Compound, Space group, Case, Method, Remark, Result
Ba2ScLaO6, C2/m, -, ML-HSE06 hybrid DFT, -, predicted bandgap energy 1.81 eV
stack with a mixed oxide of carbon (50%) and calcium (50%) between amorphous SiO2 and amorphous HfO2, -, -, ML-r2SCAN meta-GGA, a learned potential made the glass; this method failed a lab check; the HfO2 is largely crystalline, shift in threshold voltage -0.766 V
Ca7PbTi8O24, I-4m2, (100) surface, ML-r2SCAN meta-GGA, -, surface formation energy 1.14 J/m^2
CsCl (110) [Pm-3m] on top of CaMg2As2 (0001) [P-3m1], -, -, ML-r2SCAN+rVV10, this method failed a lab check, ideal work of separation (W_sep) 0.41 J/m^2